{"compound": "Ba2CaInFeHgF14", "space_group": "I-42d", "system": "temperature: 300 K", "method": "ML-r²SCAN+U", "lattice thermal conductivity [W/(m K)]": 0.84}
{"compound": "MnMo2O6", "space_group": "P2_1", "system": "temperature: 300 K", "method": "ML-r²SCAN+U", "lattice thermal conductivity [W/(m K)]": 6.1}
{"compound": "Cs3Na2UCl9", "space_group": "P-3m1", "system": "temperature: 300 K", "method": "ML-r²SCAN+U", "lattice thermal conductivity [W/(m K)]": 0.47}
{"compound": "InSiTe", "space_group": "R-3m", "system": "at 300 K", "method": "ML-r²SCAN+rVV10", "lattice thermal conductivity [W/(m K)]": 13.3}
{"compound": "La4Ag6TeSeF14", "space_group": "P-1", "system": "at 300 K", "method": "ML-DFT (r2SCAN)", "lattice thermal conductivity [W/(m K)]": 0.81}
{"compound": "Mg2ZrO4", "space_group": "Pbam", "system": "at 300 K", "method": "ML-DFT (r2SCAN)", "lattice thermal conductivity [W/(m K)]": 7.1}
{"compound": "Rb2ZnF4 (rubidium tetrafluorozincate)", "space_group": "I4/mmm", "system": "temperature: 300 K", "method": "ML-DFT (r2SCAN)", "lattice thermal conductivity [W/(m K)]": 2.24}
{"compound": "In2NiCoO6", "space_group": "R-3", "system": "temperature: 300 K", "method": "ML-r²SCAN+U", "lattice thermal conductivity [W/(m K)]": 6.4}
{"compound": "Zn2ScAlS5", "space_group": "R3m", "system": "temperature: 300 K", "method": "ML-DFT (r2SCAN)", "lattice thermal conductivity [W/(m K)]": 9.3}
{"compound": "MgMnAl2O6", "space_group": "R3", "system": "temperature: 300 K", "method": "ML-r²SCAN+U", "lattice thermal conductivity [W/(m K)]": 19.8}
{"compound": "RbErHgTe3", "space_group": "Cmcm", "system": "temperature: 300 K", "method": "ML-r²SCAN+rVV10", "lattice thermal conductivity [W/(m K)]": 0.77}
{"compound": "Y2ScInTe6", "space_group": "R3m", "system": "temperature: 300 K", "method": "ML-r²SCAN+rVV10", "lattice thermal conductivity [W/(m K)]": 2.30}
{"compound": "Ba4Ca2Tm9Fe3Te16Se8", "space_group": "C2/c", "system": "temperature: 300 K", "method": "ML-r²SCAN+U", "lattice thermal conductivity [W/(m K)]": 0.91}
{"compound": "Rb2CeS3", "space_group": "C2/m", "system": "temperature: 300 K", "method": "ML-DFT (r2SCAN)", "lattice thermal conductivity [W/(m K)]": 1.67}
{"compound": "Mg2Te3O8", "space_group": "C2/c", "system": "temperature: 300 K", "method": "ML-DFT (r2SCAN)", "lattice thermal conductivity [W/(m K)]": 2.98}
{"compound": "Ni3(PO4)2 (nickel orthophosphate)", "space_group": "P-1", "system": "temperature: 300 K", "method": "ML-r²SCAN+U", "lattice thermal conductivity [W/(m K)]": 4.5}